Machine-learning estimates, not calculations

wurtzite AlN, Mo at a site normally held by Al immediately neighbouring interstitial O by estimated HSE06 -> reaction energy gain for Mo_Al(+1) + O_i(-2) → Mo_Al–O_i(-1) 2.1 eV
c-silicon, vanadium in an interstitial position complexed with Mn in an interstitial position by ML-estimated HSE -> association energy (> 0 is attractive) for Mnᵢ× + vanadiumᵢ× -> (Mnᵢ–vanadiumᵢ)× 1.29 eV